Estimated by a model fitted to DFT

| Compound | Theory | Remark | Work of separation [J/m²] |
|---|---|---|---|
| Sr₂NI(0001) with a V(100) overlayer | ML-predicted r²SCAN+rVV10 | this method failed a lab check: work of separation | 0.4 |
| LiO(0001) with a TiAl(110) overlayer | ML-predicted r²SCAN+rVV10 | this method failed a lab check: work of separation | 2.8 |
| RbHoS₂(0001) with an AlTi₄N₃(0001) overlayer | ML-predicted r²SCAN+rVV10 | this method failed a lab check: work of separation | 0.4 |
| ZnPdF₆(011̄2) with a Pd₃S(001) overlayer | ML-predicted r²SCAN+rVV10 | this method failed a lab check: work of separation | 1.6 |
| Y₂Ti₂O₇(110) with a Ge(110) overlayer | ML-predicted r²SCAN+rVV10 | - | 0.8 |
| Pm-3n Mo3Si(110) on Pm-3m SrHg(111) | ML-predicted r²SCAN+rVV10 | - | 2.4 |
| HfIr₃(100) with a Mo(110) overlayer | ML-predicted r²SCAN+rVV10 | - | 6.1 |
| CdF₂(111) with a Bi₄Se₃(0001) overlayer | ML-predicted r²SCAN+rVV10 | this method failed a lab check: work of separation | 0.4 |
| RbF(100) with a Co₂MnSi(111) overlayer | ML-predicted r²SCAN+rVV10 | this method failed a lab check: work of separation | 0.5 |
| Sc₂O₂S(0001) with a Pb(111) overlayer | ML-predicted r²SCAN+rVV10 | this method failed a lab check: work of separation | 0.5 |
| Pd₅B₂(201) with a V₆Si₅(110) overlayer | ML-predicted r²SCAN+rVV10 | - | 3.8 |
| Na(110) on Ni2Si(100) (Co2Si structure) | ML-predicted r²SCAN+rVV10 | this method has passed no lab check, and failed one on pairs that react | 1.6 |
| P21/c Ag2SiS3(001) on F-43m ScPtSb(100) | ML-predicted r²SCAN+rVV10 | - | 1.4 |
| MoP(101̄1) with a Nb₃Ge(110) overlayer | ML-predicted r²SCAN+rVV10 | - | 4.2 |
| Ti(0001) with a Nb₃Au(111) overlayer | ML-predicted r²SCAN+rVV10 | - | 4.2 |
| Pnnm PtGe2(010) on I4/mmm Ca4Sb2O(001) | ML-predicted r²SCAN+rVV10 | this method failed a lab check: work of separation | 0.9 |
| NdPt₂(110) with a Pd₂B(010) overlayer | ML-predicted r²SCAN+rVV10 | - | 3.1 |
| Fm-3m K2SnCl6(110) on Fm-3m CdF2(111) | ML-predicted r²SCAN+rVV10 | - | 0.3 |
| HgI₂(001) with a TiCoSb(110) overlayer | ML-predicted r²SCAN+rVV10 | - | 1.5 |
| AgBr(100) with a ZrC(100) overlayer | ML-predicted r²SCAN+rVV10 | this method failed a lab check: work of separation | 1 |
| Bi₂TeO₅(100) with a TlF(100) overlayer | ML-predicted r²SCAN+rVV10 | - | 0.2 |
| Fm-3m Ir(100) on Fd-3m ZnFe2O4(100) | ML-predicted r²SCAN+rVV10 | this method failed a lab check: work of separation | 2.7 |
| ScAlO₃(110) with a V₆C₅(0001) overlayer | ML-predicted r²SCAN+rVV10 | this method failed a lab check: work of separation | 2 |
| TaB₂(0001) with a Nb₂GaC(0001) overlayer | ML-predicted r²SCAN+rVV10 | - | 6.8 |